Estimates, from a fitted model

# ML-estimated formation enthalpy [eV/atom]; ML-estimated linear thermal expansion coefficient [ppm/°C]; ML-estimated volume per atom [Å³]
H<sub>3</sub>ClO -0.95 35.2 12.01
Rb2NaHoF6 -3.60 27.8 17.22
PBNi3S7 -0.48 13.1 17.63
DyO2 -3.36 9.7 12.64
Zr<sub>2</sub>Si<sub>3</sub> -0.83 9.6 16.84
MnSe<sub>1.23</sub>As<sub>0.1</sub> -0.71 13.6 22.4
Al<sub>7</sub>Pt<sub>3</sub> -0.82 10.8 15.91
BaN<sub>5</sub> -0.12 22.9 16.63